Neural-network predictions for known or invented materials (not first-principles results).

[ML-DFT-r2SCAN] Cs4BeSnSb2Te2 (Pccm), temperature: 300: lattice contribution to the thermal conductivity at 300 K (directional average, single isotope per element, r2SCAN + BTE) = 0.50 W/mK
[ML-r2SCAN+rVV10] SrZnTeS (R3m): lattice contribution to the thermal conductivity at 300 K (directional average, single isotope per element, r2SCAN + BTE) = 3.4 W/mK
[ML-DFT-r2SCAN] AlAsSe₃ (C2/m), at 300 K: lattice thermal conductivity without isotope scattering = 3.3 W/mK
[ML-DFT-r2SCAN] Gd₆Ti₆ZnO₂₂ (P2₁/c): lattice contribution to the thermal conductivity at 300 K (directional average, single isotope per element, r2SCAN + BTE) = 2.78 W/mK
[ML-r2SCAN+U] FeCsF₄ (P2₁/c), at 300 K: lattice thermal conductivity without isotope scattering = 0.89 W/mK
[ML-DFT-r2SCAN] Rb₂GeBi₃Te₆As₃ (C2/c): lattice contribution to the thermal conductivity at 300 K (directional average, single isotope per element, r2SCAN + BTE) = 0.323 W/mK
[ML-r2SCAN+rVV10] KCaSb (P6̄2m): lattice contribution to the thermal conductivity at 300 K (directional average, single isotope per element, r2SCAN + BTE) = 1.88 W/mK
[ML-r2SCAN+rVV10] Cu₂MoO₄ (I422), at 300 K: lattice thermal conductivity without isotope scattering = 1.97 W/mK
[ML-r2SCAN+rVV10] FeTeS3 (C2/m), at 300 K: lattice thermal conductivity without isotope scattering = 1.73 W/mK
[ML-r2SCAN+rVV10] K2CeMgS4 (P2/m): lattice contribution to the thermal conductivity at 300 K (directional average, single isotope per element, r2SCAN + BTE) = 2.74 W/mK
[ML-DFT-r2SCAN] Tl2Ca4Te5 (P-3m1), at 300 K: lattice thermal conductivity without isotope scattering = 1.27 W/mK
[ML-r2SCAN+rVV10] B₅Sb₃Te₃ (Pmm2), at 300 K: lattice thermal conductivity without isotope scattering = 60 W/mK
[ML-DFT-r2SCAN] La₃NbO₄Br₆ (P6₃/m): lattice contribution to the thermal conductivity at 300 K (directional average, single isotope per element, r2SCAN + BTE) = 1.51 W/mK
[ML-r2SCAN+rVV10] KBe4P3 (P21), temperature: 300: lattice contribution to the thermal conductivity at 300 K (directional average, single isotope per element, r2SCAN + BTE) = 7.7 W/mK
[ML-r2SCAN+rVV10] RaNiS2 (Cmcm), at 300 K: lattice thermal conductivity without isotope scattering = 2.75 W/mK
[ML-DFT-r2SCAN] CsRbNb2O6 (P21), at 300 K: lattice thermal conductivity without isotope scattering = 1.53 W/mK